According to ML-DFT-r2SCAN, CsZnScSe2S in Cmcm has a CBM effective mass of 0.95 m₀.
According to ML-r2SCAN+rVV10, Cs₃Cu₂KSn₂ in #6 has a CBM effective mass of 0.71 m₀.
At the ML-r2SCAN+U level, Na2InMoF8 in Cmmm shows a CBM effective mass of 0.69 m₀.
According to ML-r2SCAN+rVV10, Fe₂Mg₁₅Se₁₂Te₅ in #15 has a CBM effective mass of 12.3 m₀.
According to ML-r2SCAN+rVV10, F₂H₄NO₂P in #62 has a CBM effective mass of 0.57 m₀.
At the ML-r2SCAN, without spin-orbit coupling, over all directions level, BaCe2Mg3Ti2O12 in P-1 shows a CBM effective mass of 39 m₀.
According to ML-DFT-r2SCAN, GaInO₉Sr₃W in #14 has a CBM effective mass of 2.62 m₀.
According to ML-r2SCAN+U, Mg₃MnNi₃O₈ in #166 has a CBM effective mass of 1.42 m₀.
According to ML-DFT-r2SCAN, HgS₄SiZn in #82 has a CBM effective mass of 0.28 m₀.
According to ML-r2SCAN+rVV10, Br₄Rb₂Sr in #14 has a CBM effective mass of 0.39 m₀.
At the ML-DFT-r2SCAN level, CaCr₂O₇Sb₂ in #155 shows a CBM effective mass of 1.39 m₀.
According to ML-DFT-r2SCAN, KGa(SeO4)2 in P-3 has a CBM effective mass of 0.56 m₀.
According to ML-DFT-r2SCAN, FrAs2S4 in P-1 has a CBM effective mass of 0.76 m₀.
According to ML-DFT-r2SCAN, C₉H₁₅NOS in #2 has a CBM effective mass of 4.8 m₀.
According to ML-DFT-r2SCAN, NaAgCl2 in R-3m has a CBM effective mass of 0.40 m₀.
According to ML-r2SCAN+rVV10, Br₆GaPa in #12 has a CBM effective mass of 14.4 m₀.
At the ML-DFT-r2SCAN level, BaSr3Ag4O8 in P1 shows a CBM effective mass of 0.93 m₀.
At the ML-r2SCAN+rVV10 level, Sr16Sb5P5Br2 in P-3m1 shows a CBM effective mass of 0.46 m₀.
According to ML-DFT-r2SCAN, Sr2CaO3 in Pnma has a CBM effective mass of 0.55 m₀.
At the ML-DFT-r2SCAN level, B₁₂H₄₈PuU₂ in #98 shows a CBM effective mass of 14.9 m₀.
At the ML-r2SCAN+rVV10 level, C₂H₈Cl₆CuNZr in #14 shows a CBM effective mass of 14.3 m₀.
According to ML-r2SCAN+rVV10, C8H14O4 in P1 has a CBM effective mass of 4.1 m₀.
At the ML-r2SCAN+rVV10 level, Br₆Na₂Os in #4 shows a CBM effective mass of 10.9 m₀.
At the ML-DFT-r2SCAN level, HIN₂Sr₄ in #166 shows a CBM effective mass of 0.88 m₀.
According to ML-DFT-r2SCAN, Cs₄Se₄V in #63 has a CBM effective mass of 5.1 m₀.
According to ML-r2SCAN+U, Li₂Mn₃O₈Si₂ in #2 has a CBM effective mass of 0.51 m₀.
At the ML-r2SCAN+U+rVV10 level, Co₂O₄Sr in #1 shows a CBM effective mass of 7.9 m₀.
At the ML-r2SCAN+rVV10 level, Sb3NbBa3Se in R3m shows a CBM effective mass of 0.78 m₀.
According to ML-r2SCAN+U, H₇LaMn in #69 has a CBM effective mass of 1.17 m₀.
At the ML-HSE06 with spin-orbit coupling where it matters, over all directions level, N₆O₃₀Y₈Zr in #141 (carriers: both) shows a CBM effective mass of 5.6 m₀.
According to ML-r2SCAN+rVV10, K2CaCdAs2 in P21/c has a CBM effective mass of 0.165 m₀.
At the ML-r2SCAN+rVV10 level, Zn4SeS3 in Pmn21 shows a CBM effective mass of 0.185 m₀.